Sr2Ni3IrGa4 in P-4m2
functional: ML-DFT-r2SCAN
average interband contribution to Im(ε) in the 800–2500 nm range: 42

NiCuSi2 in Cmcm
functional: ML-DFT-r2SCAN
atomization energy per atom: 4.7 eV/atom

monoclinic Li3 Mg1 N4 Sc1 Zr1 in #8, point defect V_N⁰
functional: ML-DFT-r2SCAN
total magnetic moment difference (cell with one vacancy minus perfect cell): 0.00 μB

hexagonal F1 Sb1 Te1 in #186
functional: ML-r2SCAN+rVV10 and r2SCAN
maximum effective transverse piezoelectric coefficient e31,f: 1.2 C/m²